Calculated results with some random noise added

The V<sub>O</sub>-F<sub>O</sub> associate in alpha-Al<sub>2</sub>O<sub>3</sub> was studied in approximate DFT-HSE06, where its binding energy (positive if they attract) (F_O(-1) + v_O(0) → F_O–v_O(-1)) equals 1.41 eV.
Within approximate DFT-HSE06, In on Ge's site next to Sb on Ge's site in diamond-cubic Ge (space group Fd-3m) is found to have a binding energy (positive if they attract) (Fermi level at the conduction band's bottom) of 0.21 eV.
The Zn<sub>Al</sub>-Ga<sub>Al</sub> associate in wurtzite AlN (space group P6<sub>3</sub>mc) was studied in approximate DFT-HSE06, where its binding energy (positive if they attract) (Ga_Al(0) + Zn_Al(+1) → Ga_Al–Zn_Al(+1)) equals -0.29 eV.
Within approximate DFT-HSE06, C on O's site next to a vacancy of O in monoclinic HfO2 (space group P21/c) is found to have a binding energy (positive if they attract) (C_O(+2) + v_O(+2) → C_O–v_O(+4)) of 0.04 eV.
P on Ge's site next to a vacancy of Ge in zinc-blende SiGe (space group F-43m) (an ordered alloy) was studied in approximate DFT-HSE06 (remark: P_Ge–v_Ge(-1) can rearrange into a lower defect; the host may rearrange around P_Ge–v_Ge(-1); P_Ge–v_Ge can rearrange into a lower defect; v_Ge(-2) can rearrange into a lower defect), where its binding energy (positive if they attract) (P_Ge(+1) + v_Ge(-2) → P_Ge–v_Ge(-1)) equals 0.74 eV.
The Si<sub>Ge</sub>-Hf<sub>Ge</sub> associate in alpha-quartz GeO<sub>2</sub> (space group P3<sub>1</sub>21) was studied in approximate DFT-HSE06, where its binding energy (positive if they attract) (Hf_Ge(0) + Si_Ge(0) → Hf_Ge–Si_Ge(0)) equals 0.1 eV.
The Sn<sub>C</sub>-B<sub>C</sub> associate in C (space group Fd-3m) was studied in approximate DFT-HSE06, where its binding energy (positive if they attract) (Fermi level at mid-gap) equals -1.22 eV.
Within approximate DFT-HSE06, the La<sub>Zr</sub>-Al<sub>Hf</sub> associate in ordered Hf<sub>0.5</sub>Zr<sub>0.5</sub>O<sub>2</sub> (space group Pc) (ordered alloy structure) (remark: Al_Hf–La_Zr can rearrange into a lower defect) is found to have a binding energy (positive if they attract) (Fermi level at the conduction band's bottom) of 0.18 eV.